Calculated results with some random noise added

Q: What does approximate HSE06 give for a pair made of an yttrium atom occupying a hafnium lattice site and a tantalum atom occupying a hafnium lattice site (Y_Hf–Ta_Hf) in polar orthorhombic HfO₂ [Pca2₁, #29] (remark: some electrons of Ta_Hf–Y_Hf(-3) may be the host's own)?
A: The transition level (−1/−3) above Ev is 5.61 eV.